Estimates, from a fitted model

# ML-estimated average volume per atom [Å³]; ML-estimated formation enthalpy [eV atom⁻¹]
La4Zr3S12: 22 -2.17
Ba2TaN3: 19.9 -1.28
Pr2SiSeO4: 15.6 -3.30
NaLuW2O8: 12.2 -2.66
KZr2As3O12: 15.9 -2.36
ZnH6Ti2S2O6: 11.0 -1.60
ZnPSi2O7 [Cmcm]: 12.1 -2.73
LaAgCdP2: 22 -0.77
Al2H6Se3O12: 10.4 -1.52
MgRb2H12Se2O14: 11.7 -1.29
Sc4Pt7Sb6: 20 -0.96
Sc3InCoS7: 20 -1.56
Fe3TcBi2O11: 13.1 -1.53
HfCl2O5: 16.2 -1.05
ScTl: 23 -0.43
RbTe2NiF15: 15.3 -2.19
TeAsSe2N2OF5: 18.2 -1.08
KHgC3N3Cl3: 22 -0.25
Cu3Sb2: 17.6 -0.05
YVCo4: 13.7 -0.20
Zr(AsO4)F: 13.7 -2.70
B7Co4H12N15: 8.7 -0.49
Fe3Bi7IO13: 16.7 -1.30
Li3LaF2 [P-3m1]: 15.7 -2.21
SnP2Na6F2 [P21]: 19.9 -1.31
Ba4CrPb3O12: 16.3 -2.13
EuS0.97Te0.03: 27 -2.45
ordered Ba3As2Se2.5S5.5 [Pnma]: 28 -1.28
Sm3GaI3: 34 -1.29
Li4Sr3C2N6: 14.2 -0.88
CdMnV2Ag2O8: 13.1 -1.77
CuTe4Li2Pb6O20: 13.6 -1.35